Estimates, from a fitted model

Columns: ML-estimated band gap [eV]; ML-estimated Debye temperature θ_D [kelvin]
CrMg3Tm7O15 | 4.0 464
I-4 BaCu2GeTe4 | 0.8 194
In2Ba6SiSe11 | 2.3 189
Co2Lu2Te2O3 | 1.0 225
Na1.7K0.3S | 2.7 339
Tm3K5SiP6 | 1.4 238
Ge0.13Te0.2Pb0.87Se0.8 | 0.26 173
Cs1.84Rb0.16TeCl6 | 2.8 141
Tb11Tl5O30 | 2.6 326
V2Pr2IO9 | 3.2 339
NiS4 | 1.1 310
Pa-3 SbP2 | 0.54 295
AsPTe3 | 0.78 175
Ag2CdSnS4 | 1.8 204
Ga1.58Cu0.42S2.6 | 2.5 325
BiInBa2Te5 | 1.2 160
Sc0.14Ga1.86O3 | 5.1 568
CuCe5S8 | 1.9 282
Mg0.4Mn0.6GeN2 | 2.7 567
Fe0.64In0.13Ga0.138B0.092N | 1.0 509
La3PrSe6 | 1.5 234
V3Ca2HS10 | 1.2 293
TaAlSrO5 | 4.4 428
AgSe3 | 1.3 164